Within ML-r2SCAN meta-GGA, Ta14B14Ir7W (space group I4/mmm) is found to have a modulus of elasticity in shear of 170 GPa. Ba21Hf2Ti2NbP2N14 (space group P1) was studied in ML-r2SCAN+rVV10, where its modulus of elasticity in shear equals 11.8 GPa.